Machine-learning estimates, not calculations

formula & method & work of separation [J/m²] \\
\hline
SrCO3 (001) grown on tetragonal HfO2 (100) & ML-r2SCAN+rVV10 & 1.5 \\
Ti (0001) grown on Pd2Ge (11-21) & ML-r2SCAN+rVV10 & 4.14 \\